Surrogate-model predictions.

ML-DFT-r2SCAN predicts that YCr<sub>12</sub> (I4/mmm) (remark: without LO-TO splitting) has a highest-frequency Γ mode without LO–TO splitting of 335 cm⁻¹.

ML-r²SCANh predicts that Ca<sub>23</sub>InPaW<sub>7</sub>O<sub>48</sub> (P1) (remark: without LO-TO splitting) has a highest-frequency Γ mode without LO–TO splitting of 853 cm⁻¹.

ML-r²SCAN+rVV10 predicts that CsScS<sub>2</sub> (R-3m) (remark: without LO-TO splitting) has a highest-frequency Γ mode without LO–TO splitting of 328 cm⁻¹.

ML-r²SCAN+rVV10 gives InPS<sub>3</sub> (P4<sub>3</sub>2<sub>1</sub>2) (remark: without LO-TO splitting) a highest-frequency Γ mode without LO–TO splitting of 554 cm⁻¹.